ML-r2SCAN+rVV10 gives monoclinic Cs6Sn5I6F10 [C2/m] a mean phonon frequency of 129 1/cm. ML-r2SCAN+rVV10 predicts that Sc3AsSe3 [P21/m] has a mean phonon frequency of 170 1/cm. ML-r2SCAN+rVV10 predicts that HgBO2 [P21/c] has a mean phonon frequency of 498 1/cm. ML-r2SCAN+U gives rhombohedral CaZrF6 [R-3] a mean phonon frequency of 257 1/cm. ML-r2SCAN+U gives monoclinic YHfZrRhO6 [C2/m] a mean phonon frequency of 335 1/cm. ML-r2SCAN+rVV10 predicts that monoclinic CuMg(OH)3F [P2_1/m] has a mean phonon frequency of 811 1/cm. ML-r2SCAN gives SrCaTc2O6 [Pmc21] a mean phonon frequency of 333 1/cm. ML-r2SCAN+U predicts that monoclinic Sr2CrO4 [P2_1/c] has a mean phonon frequency of 306 1/cm.